Approximate values: calculated results with some random noise added.

For N in place of Ge or Si at the interface of Si0.5Ge0.5 on Si(110) (1.19×10¹⁴ per cm²) (remark: another sort of site lies lower; the alloy is an ordered stand-in), the E(impurity at interface) − E(impurity in bulk Si) expected from approximate r2SCAN is -0.1 eV.
Approximate r2SCAN puts the segregation energy E_seg from the Si0.5Ge0.5 interior for Ga_Ge or Ga_Si at the Si0.5Ge0.5/Si(001) interface (0.84×10¹⁴/cm²) (remark: the alloy is an ordered stand-in) at about 0.09 eV.
With approximate HSE06, the segregation energy E_seg from the In0.5Al0.5P interior for F as an interstitial at the interface of In0.5Al0.5P on In0.5Ga0.5P(001) (1.55×10¹⁴ per cm²) is -0.02 eV.
For reference, the approximate r2SCAN E(impurity at interface) − E(impurity in bulk Si) for S substituting for Si at the interface between GaP and the Si(001) substrate (1.69×10¹⁴/cm²) is about -0.29 eV.
The E(impurity at interface) − E(impurity in bulk Si) for zinc substituted for germanium or silicon at the interface of Ge grown on Si(110) (0.8×10¹⁴/cm²), according to approximate r2SCAN, is -0.91 eV.
Modelling O as an interstitial at the interface of GaAs on Ge(001) (1.55×10¹⁴ per cm²) (remark: a nearly equal site gives another shift) with approximate r2SCAN, one finds that the E(impurity at interface) − E(impurity in bulk Ge) is -0.13 eV.
Approximate HSE06 predicts the segregation energy E_seg from the GaN interior for AlN on GaN(0001) with Cl incorporated interstitially at the interface (2.85×10¹⁴/cm²) to be about -0.16 eV.
Question: For interstitial sodium at the interface of Si0.75Ge0.25 grown on (110)-oriented silicon (0.6×10¹⁴/cm²) (remark: the alloy is an ordered stand-in), what is the segregation energy E_seg from the Si0.75Ge0.25 interior in approximate r2SCAN? Answer: 0.0 eV.
Approximate r2SCAN | substitutional Be on Ge or Si sites at the Si0.5Ge0.5/Ge(001) interface (1.55×10¹⁴/cm²) (remark: the alloy is an ordered stand-in) | E(impurity at interface) − E(impurity in bulk Ge) | about 0.10 eV
Approximate HSE06 segregation energy E_seg from the InP interior for carbon sitting on arsenic or phosphorus sites where the In0.5Al0.5As layer meets the underlying InP(001) (1.43×10¹⁴/cm²): about -0.31 eV.
In the approximate r2SCAN description of Bi in place of Ge at the interface of GaAs on Ge(110) (1.46×10¹⁴ per cm²), the E(impurity at interface) − E(impurity in bulk Ge) is about 0.01 eV.
